{"formula": "MoW on Al2O3", "xc": "ML-r2SCAN", "remark": "a learned potential made the glass", "unrelaxed work of separation [J/m²]": 2.34}
{"formula": "β-Ga2O3/β-In0.5Al0.5GaO3, (−201) orientation, at the in-plane lattice constant of β-AlGaO3", "xc": "an ML model of a dielectric-dependent hybrid with spin–orbit coupling", "remark": "this method failed a lab check", "electron barrier from the first layer into the second [eV]": 0.00}
{"formula": "a-Ta0.72Ga0.28O1.843N0.251", "xc": "ML-r2SCAN", "remark": "a learned potential made the glass", "formation energy [eV/atom]": -2.52}
{"formula": "film of Ga0.6Nb0.4O1.9 on 1L MoTe2", "xc": "ML-r2SCAN with hybrid band edges", "remark": "a learned potential made the glass; this method failed a lab check", "electron barrier [eV]": 0.37}